| Compound | Symmetry | Method | ΔEf [eV per atom] |
|---|---|---|---|
| Nb2SiB6 | P6/mmm | ML-DFT (r2SCAN) | -0.36 |